## La3TaO7 (110) (Cmcm)/CaO (100) (Fm-3m) junction
ML-r²SCAN+rVV10 results
remark: this method failed a lab check
work of separation: 0.96 J m-2

## Pnma Nb2C(011) on Pm-3m SrTiO3(100)
ML-r²SCAN+rVV10 results
remark: this method failed a lab check
work of separation: 2.57 J m-2

## Sc2Si2O7 (010) (C2/m)/HoN (100) (Fm-3m) junction
ML-r²SCAN+rVV10 results
remark: this method failed a lab check
work of separation: 1.57 J m-2

## Fm-3m Ca(110) on I4/mmm Bi2O2Se(103)
ML-r²SCAN+rVV10 results
remark: this method failed a lab check
work of separation: 2.55 J m-2

## SrSn (010) (Cmcm)/Cu2GeSe3 (010) (Cc) junction
ML-r²SCAN+rVV10 results
remark: this method failed a lab check
work of separation: 1.18 J m-2

## Sr2TiO4 (001) (I4/mmm)/FeCo (110) (Pm-3m) junction
ML-r²SCAN+rVV10 results
remark: this method failed a lab check
work of separation: 1.30 J m-2

## GeTe (11-20) (R3m)/Zn2PN3 (100) (Cmc21) junction
ML-r²SCAN+rVV10 results
remark: this method failed a lab check
work of separation: 0.71 J m-2

## Sn (110) (I41/amd)/SrS (100) (Fm-3m) junction
ML-r²SCAN+rVV10 results
remark: this method failed a lab check
work of separation: 0.47 J m-2